Approximate values: calculated results with some random noise added.

Turning to monolayer InSe stacked on monolayer W0.5Mo0.5S2 (remark: this method failed a lab check: barrier for holes), the approximate r²SCAN+rVV10 with HSE06 band edges valence band offset ΔE_v (positive if lower in the top layer) amounts to 0.10 eV.
Next is the AlN/GaN(0001) interface, where approximate r2SCAN puts the conduction band offset ΔE_c (positive if lower in GaN) at 1.46 eV.
In the case of the Mg_In–Zn_In center in zinc-blende InP (F-43m), the E_bind (isolated defects minus complex) for neutral defects from approximate HSE06 is 0.1 eV.
Estimated substitutional impurity energy in the first atomic plane of silicon, referenced to the principal interfacial site for a substitutional Al impurity (Ge or Si site) at the Ge-on-Si(111) interface (at a coverage of 1.95 × 10¹⁴ atoms cm⁻²) (approximate r2SCAN): 0.34 eV.
Modelling the O interstitial at the interface between Si0.75Ge0.25 and the Si(110) substrate (at a coverage of 1.19 × 10¹⁴ atoms cm⁻²) (remark: the alloy is an ordered stand-in) with approximate r2SCAN, one finds that the band line-up shift (Si0.75Ge0.25 minus Si) is about -0.01 eV.
Modelling AlAs0.25P0.75/GaP on GaP(001) with approximate HSE06 + SOC, one finds that the valence band offset ΔE_v (positive if lower in the second layer) is about -0.29 eV.
Method: approximate HSE06; property: E_bind (isolated defects minus complex) for neutral defects; structure: the O_N–Y_Al center in w-AlN; value: 0.89 eV.
Within the approximate HSE06 approximation, the E_bind (isolated defects minus complex) for (N_P-V_In)′′′ formed from N_P× + V_In′′′ for the N_P–V_In center in zinc-blende InP (remark: N_P–v_In can rearrange into a lower defect; v_In can rearrange into a lower defect) takes the value about 0.01 eV.
